Surrogate-model predictions

Compound & Functional & Remark & Work of separation [J m-2] \\
\hline
hexagonal La(0001)/tetragonal BiOCl(001) junction & surrogate r2SCAN+rVV10 & this method failed a lab check: work of separation & 0.88 \\
cubic HgF$_{2}$(100)/orthorhombic CaTiO$_{3}$(010) junction & surrogate r2SCAN+rVV10 & - & 1.64 \\
orthorhombic TlI(001)/tetragonal ZnGeAs$_{2}$(110) junction & surrogate r2SCAN+rVV10 & - & 0.41 \\
P63/mmc Pt2Si3(0001) on Ibam Ba2ZnAs2(110) & surrogate r2SCAN+rVV10 & this method failed a lab check: work of separation & 1.14 \\
cubic Xe(111)/monoclinic Nb$_{2}$O$_{5}$(100) junction & surrogate r2SCAN+rVV10 & - & 0.16 \\
hexagonal YSi$_{2}$(10$\bar{1}$1)/cubic ZrIr$_{3}$(110) junction & surrogate r2SCAN+rVV10 & - & 4.77 \\
cubic TaN(100)/tetragonal NbGa$_{3}$(001) junction & surrogate r2SCAN+rVV10 & - & 2.33 \\
Re(0001)–BaO-terminated BaZrO$_{3}$(001) interface & surrogate r2SCAN+rVV10 & this method failed a lab check: a work of adhesion's change between two substrates & 0.82 \\